Surrogate-model predictions

compound  space group  case  method  remark  result
m-ZrO2  -  1NN complex of the Mo_Zr substitutional defect with one Ca atom in place of a host Zr atom  ML-HSE06  shallow levels aren't counted  transition level above valence band (+2/0) 0.87 eV
4H-SiC  P63mc  nearest-neighbor pair of Ti in place of one Si atom and substitutional Cl on the C sublattice  ML-predicted HSE06  shallow levels aren't counted  +1/0 level, VBM-referenced 2.64 eV
α-Al2O3  -  single Na atom replacing Al next to Na on the Al sublattice  ML-predicted HSE06  shallow levels aren't counted  -2/-3 charge-state transition energy above the VBM 2.33 eV
bulk hexagonal BN  -  Ag_B-P_N pair  ML-estimated HSE06  shallow levels aren't counted  ε(-1/-2) referenced to the valence band edge 4.13 eV
ZB GaAs  -  Cu_Ga-Na_Ga complex  surrogate HSE06  shallow levels aren't counted  transition level above valence band (-2/-3) 0.79 eV
wurtzite GaN  -  Cd_Ga-N_i complex  estimated HSE06  shallow levels aren't counted  transition level above valence band (0/-1) 2.66 eV
monoclinic HfO2  -  Ag on the Hf sublattice and the F_i defect side by side  surrogate HSE06  shallow levels aren't counted  -2/-4 charge-state transition energy above the VBM 2.54 eV
wurtzite ZnO  P63mc  complex of a B atom occupying a Zn site and N at an O site  estimated HSE06  shallow levels aren't counted  thermodynamic +3/+1 level above the valence band 0.44 eV
beta-Ga2O3  C2/m  first-neighbour pair formed by an extra Li atom between lattice sites and As occupying one O site  ML-predicted HSE06  shallow levels aren't counted  +2/+1 ionization level above the VBM 2.15 eV
rutile SnO2  P42/mnm  complex of Be on the Sn site and substitutional P on the O sublattice  surrogate HSE06  shallow levels aren't counted  thermodynamic charge transition level (+5/+3) from the valence band 0.99 eV
C  Fd-3m  oxygen at a carbon site paired with interstitial carbon  ML-estimated HSE06  shallow levels aren't counted  transition level for +2/+1 relative to the VBM 0.31 eV
tetragonal SrTiO3  -  nearest-neighbor pair of interstitial Li and a Sn atom occupying a Sr site  ML-estimated HSE06  shallow levels aren't counted  ε(+3/+1) referenced to the valence band edge 2.61 eV
zinc-blende SiGe  -  complex of the Pt-on-Ge substitution and the Sn-on-Ge substitution at nearest-neighbour separation, an ordered alloy  ML-estimated HSE06  shallow levels aren't counted  0/-1 thermodynamic level (from VBM) 0.68 eV
cubic Y2O3  Ia-3  Ca substituting for Y paired with Sr at a site normally held by Y at nearest-neighbour distance  ML-HSE06  shallow levels aren't counted  thermodynamic +1/0 level above the valence band 0.48 eV
w-AlN  -  complex of a Cl_i interstitial and a Cl_i interstitial  surrogate HSE06  shallow levels aren't counted  E(0/-2) − E_VBM 3.93 eV